Output of a DFT surrogate for known or invented materials (not simulated directly)

## ErGa3 contact on AlN(10-10)
ML-r²SCAN with HSE06 band edges results
remark: this method failed a lab check; 4f levels left out
φBn: 2.35 eV

## YPt2 on AlN(000-1)
ML-r²SCAN with HSE06 band edges results
remark: this method failed a lab check
φBn: 1.87 eV

## ScNi2Ga on GaN(000-1)
ML-r²SCAN with HSE06 band edges results
remark: this method failed a lab check
φBn: 0.38 eV

## TiRe contact on Si(001), with segregated N
ML-r²SCAN with HSE06 band edges results
remark: this method failed a lab check
φBn: 0.33 eV

## Sr contact on N-terminated diamond(001)
ML-r²SCAN with HSE06 band edges results
remark: this method failed a lab check
φBn: 3.26 eV

## FeB4 contact on ZnS(110)
ML-r²SCAN with HSE06 band edges results
remark: this method failed a lab check
φBn: 1.32 eV

## Sc5Si3 contact on 6H-SiC(000-1)
ML-r²SCAN with HSE06 band edges results
remark: this method failed a lab check
φBn: 0.94 eV

## LaTe on GaP(001)
ML-r²SCAN with HSE06 band edges results
remark: this method failed a lab check
φBn: 1.08 eV

## LaSn3 on 6H-SiC(0001)
ML-r²SCAN with HSE06 band edges results
remark: this method failed a lab check
φBn: 1.05 eV

## ScRh3 contact on GaN(10-10)
ML-r²SCAN with HSE06 band edges results
remark: this method failed a lab check
φBn: 1.07 eV

## ZrBi contact on 3C-SiC(110)
ML-r²SCAN with HSE06 band edges results
remark: this method failed a lab check
φBn: 0.45 eV

## Sc5Si3 contact on Si(001), with segregated Pd
ML-r²SCAN with HSE06 band edges results
remark: this method failed a lab check
φBn: 0.26 eV

## PdZn contact on H-terminated diamond(001)
ML-r²SCAN with HSE06 band edges results
remark: this method failed a lab check
φBn: 4.91 eV

## Nb5Si3 on Ge(110)
ML-r²SCAN with HSE06 band edges results
remark: this method failed a lab check
φBn: 0.51 eV

## Hf2Pd contact on SiGe(110)
ML-r²SCAN with HSE06 band edges results
remark: this method failed a lab check
φBn: 0.53 eV

## Mo5Si3 contact on ZnSe(001)
ML-r²SCAN with HSE06 band edges results
remark: this method failed a lab check
φBn: 1.25 eV

## RhTe contact on GaN(10-10)
ML-r²SCAN with HSE06 band edges results
remark: this method failed a lab check
φBn: 1.40 eV

## TaGe2 contact on AlN(10-10)
ML-r²SCAN with HSE06 band edges results
remark: this method failed a lab check
φBn: 2.36 eV

## NbB2 contact on SiGe(110)
ML-r²SCAN with HSE06 band edges results
remark: this method failed a lab check
φBn: 0.63 eV

## Ni2Si contact on 3C-SiC(110)
ML-r²SCAN with HSE06 band edges results
remark: this method failed a lab check
φBn: 0.60 eV

## HfSn contact on β-Ga2O3(-201)
ML-r²SCAN with HSE06 band edges results
remark: this method failed a lab check
φBn: -0.20 eV

## Lu5Si3 contact on Si(110), with segregated Cl
ML-r²SCAN with HSE06 band edges results
remark: this method failed a lab check
φBn: 0.31 eV

## Ca5Ge3 on AlGaN2(000-1)
ML-r²SCAN with HSE06 band edges results
remark: this method failed a lab check
φBn: 2.45 eV

## Ca3Au contact on Ga2AsSb(110)
ML-r²SCAN with HSE06 band edges results
remark: this method failed a lab check
φBn: 0.03 eV